formula & symmetry & system & functional & remark & result \\
\hline
amorphous Al26B26Si26Sb22 oxide & - & - & ML-r2SCAN & a learned potential made the glass & static relative permittivity 6.51 \\
amorphous SiO2–Ta2O5–TiO2 (71.1 mol% SiO2, 20.5 mol% Ta2O5, 8.4 mol% TiO2) & - & - & ML-r2SCAN & a learned potential made the glass & estimated band gap including tail states 3.81 eV \\
AlFe2Co2SiS8 & P212121 & - & ML-r²SCAN+rVV10 & - & average lattice thermal conductivity κ_L at 300 K without isotope scattering (Boltzmann transport equation, r2SCAN) 5.5 W/m·K \\
InAs–a-SiO1.71N0.19 interface & - & - & ML-r²SCAN with hybrid band edges & a learned potential made the glass; this method failed a lab check & electron barrier height 4.94 eV \\
Tc2OsC & P-6m2, #187 & (20-23) surface & ML-r2SCAN & - & workfunction 4.65 eV \\
Si0.09375Ge0.90625/In0.1875Al0.625Ga0.1875P on Ge(110) & - & - & ML-HSE06 + spin-orbit coupling & this method failed a lab check & conduction band offset (In0.1875Al0.625Ga0.1875P relative to Si0.09375Ge0.90625) 0.04 eV \\
KCdAuS2 & P2/c, #13 & - & ML-HSE06 & - & high-frequency dielectric constant 4.68 \\
Sc31SbO32(O2)16 & Cm, #8 & - & ML-r2SCAN & - & high-frequency dielectric constant ε_∞ (r2SCAN) 4.28 \\
Zn3O2S & Cmc2_1, #36 & (010) surface & ML-r²SCAN+rVV10 & - & surface energy σ 0.89 J/m^2 \\
P4/mbm RbAlF4 (001) grown on I-42m Ag2BaGeS4 (001) & - & - & ML-r²SCAN+rVV10 with HSE06 band edges & - & valence band offset (RbAlF4 relative to Ag2BaGeS4) -2.83 eV \\
LiHgBi & Pnma, #62 & (100) surface & ML-r²SCAN+rVV10 & - & workfunction 3.88 eV \\
amorphous Si0.51Ti0.36Sc0.13O0.99N0.63 & - & - & ML-r2SCAN & a learned potential made the glass & estimated band gap including tail states 2.05 eV \\
ZrSiTe/1L-GaTe junction & - & - & ML-r²SCAN+rVV10 with HSE06 band edges & this method failed a lab check & n-type barrier height 1.35 eV \\
Ce3CdAlS7 & P6_3, #173 & - & ML-r2SCAN & - & formation enthalpy -1.94 eV/atom \\
Cd5AgTi2O7S5 & Pnma & - & ML-r2SCAN & - & m_h* 2.20 m_e \\
Mg9Al6In4Ir2 & P-4m2, #115 & - & ML-r2SCAN & - & estimated E_gap 0.00 eV \\